Rough figures, taken from calculations and perturbed at random.

According to approximate HSE06, the binding energy (isolated defects minus complex) for neutral defects for the fluorine–scandium complex (F_C–Sc_Si) in 4H-carborundum (P6₃mc) equals 4.71 eV.
Method: approximate HSE06; property: (+/0) level relative to the valence band maximum; structure: the silicon–carbon complex (Si_C–Cᵢ) in cubic diamond (carbon); value: about 1.1 eV.
The entry for diffusion of interstitial bromine in bulk 2H-moly disulfide (+1 charge state) (remark: The test that the top is a first-order saddle didn't settle) records the approximate HSE06 migration energy for two-dimensional diffusion in the (0 0 1) plane as 0.21 eV.
The approximate HSE06 data give the binding energy (isolated defects minus complex) for neutral defects for the beryllium–gallium complex (Be_Ga–Ga_Sb) in zinc-blende gallium(III) antimonide (F4̄3m) (remark: Ga_Sb(0) may not be converged) as 0.29 eV.
Approximate HSE06 puts the ΔE_m for 3D migration for diffusion of interstitial chlorine in garnet Y₃Al₅O₁₂ (+1 charge state) at 1.2 eV.
The value we adopt for the approximate r2SCAN ΔE_m for 3D migration of diffusion of interstitial sodium in zinc-blende ZnTe (+1 charge state) is about 0.9 eV.
Going by approximate r²SCAN+rVV10 with HSE06 band edges, the conduction band lineup (GeTe measured from SnSe) for the cubic GeTe(100)/SnSe(010) (Cmcm) heterojunction should be 0.33 eV.
The approximate dielectric-dependent hybrid+SOC value of the valence band lineup (LaAl₀.₂₅Sc₀.₇₅O₃ measured from BaHf₀.₂₅Ti₀.₇₅O₃) for LaAl₀.₂₅Sc₀.₇₅O₃/BaHf₀.₂₅Ti₀.₇₅O₃ grown on LaAl₀.₂₅Sc₀.₇₅O₃(001) is about -0.01 eV.
In the approximate r²SCAN+rVV10 with HSE06 band edges description of a bilayer with HfS₂ on top of Bi₂Te₂Se (remark: this method failed a lab check: barrier for holes), the valence band lineup (Bi₂Te₂Se measured from HfS₂) is 1.0 eV.
For reference, the approximate r2SCAN binding energy (isolated defects minus complex) for (Ge_In-Fᵢ)⁰ formed from Ge_In⁺ + Fᵢ⁻ for the germanium–fluorine complex (Ge_In–Fᵢ) in c-diindium trioxide (remark: Ge_In–F_i can rearrange into a lower defect; F_i can rearrange into a lower defect) is 0.96 eV.
The binding energy (isolated defects minus complex) for neutral defects that approximate HSE06 assigns to the boron–boron complex (B_Mg–B_Mg) in rock-salt magnesium monoxide is about 4.44 eV.
[approximate r2SCAN] The upper-bound migration barrier for 3D percolation for diffusion of interstitial phosphorus in orthorhombic disilicon dinitride oxide (-1 charge state) is about 3.08 eV.
Note that the approximate r2SCAN vacancy formation energy for copper-vacancy-assisted migration of copper-site aluminum in fcc copper is about 1.21 eV.
For the nitrogen–phosphorus complex (N_S–P_S) in 2H-moly disulfide, we find the approximate HSE06 metastable (0/-) level relative to the valence band maximum to be about 0.82 eV.
Property: valence band lineup (Mo₀.₅W₀.₅S₂ measured from InOBr); system: a bilayer with InOBr on top of Mo₀.₅W₀.₅S₂ (remark: this method failed a lab check: barrier for holes); approximate r²SCAN+rVV10 with HSE06 band edges value: about 1.85 eV.
Based on approximate r²SCAN+rVV10 with HSE06 band edges, the valence band lineup (TeO₂ measured from In₂Se₃-oct) for a bilayer with In2Se3-oct on top of TeO₂ (remark: this method failed a lab check: barrier for holes) is estimated at 0.09 eV.
For diffusion of interstitial arsenic in rock-salt magnesium monoxide (+3 charge state), the approximate r2SCAN ΔE_m for 3D migration is about 2.10 eV.
